Machine-learning estimates, not calculations

surrogate r²SCAN+rVV10 run on hexagonal Nb3S4 (10-10) on top of hexagonal Hf (0001) finished: work of separation per unit area = 2.67 J/m^2
surrogate r²SCAN+rVV10 run on Mg (0001) bonded to β-NaFeO2-type LiGaO2 (010) (remark: this method failed a lab check: a work of adhesion's change between two substrates) finished: interface separation energy = 1.42 J/m^2